Estimates from a network trained on simulations for known or invented materials:

compound	symmetry	method	stiffness coefficient c44 [GPa]
GdCuPb	P63mc	ML-r²SCAN	58.5
Sc₄NiV₁₂	Im-3m, cubic	ML-r²SCAN	36.2
Pr₂PtS₅	Cmc2₁, orthorhombic	ML-r²SCAN	31.6
YNi₄Au	F-43m, cubic	ML-r²SCAN	75.3